Machine-learning estimates, not calculations

surrogate DFT (r2SCAN) run on silicon (Si), Mn–vacancy pair moving on the Si sublattice, +1 charge state finished: migration barrier = 1.39 eV
surrogate DFT (r2SCAN) run on cadmium telluride (CdTe), Ar interstitial migration, neutral finished: migration barrier = 0.77 eV
surrogate DFT (r2SCAN) run on tetragonal zirconia, S interstitial migration, +2 charge state finished: migration barrier = 1.43 eV
ML-estimated DFT (r2SCAN) run on 4H-silicon carbide, vanadium interstitial migration, neutral finished: migration barrier = 2.81 eV
ML-predicted hybrid DFT (HSE06) run on rhombohedral lanthanum aluminate, Ge interstitial migration, neutral finished: migration barrier = 1.05 eV
ML-hybrid DFT (HSE06) run on bixbyite indium oxide, Al interstitial migration, +1 charge state finished: migration barrier = 1.37 eV
ML-predicted DFT (r2SCAN) run on zinc selenide (ZnSe), P–vacancy pair moving on the Zn sublattice, -2 charge state finished: migration barrier = 2.02 eV
ML-predicted DFT (r2SCAN) run on β-gallium oxide, Se–vacancy pair moving on the O sublattice, neutral finished: migration barrier = 3.69 eV